Values estimated by a neural network.

non-crystalline Zr20.5Ta7.3La5.3O67 was studied in ML-r2SCAN with HSE06's shift (remark: a learned potential made the glass; this method failed a lab check), where its estimated E_Tauc equals 5.00 eV.